Estimates, from a fitted model

Columns: ML-estimated band gap [electronvolts]; ML-estimated atomic volume [Å³]
TlHg3As2F3 1.6 21
LaGd2ClO4 5.2 17.0
Rb2HfBr6 4.0 34
C8H2Br1.8I0.2O3 2.5 14.4
NaLi0.95K0.05Te (Pnma) 2.9 25
BaAl2GeS6 3.5 23
K3Al3P4 2.0 25
Tl6Co6Pd2Se5Cl12 1.7 24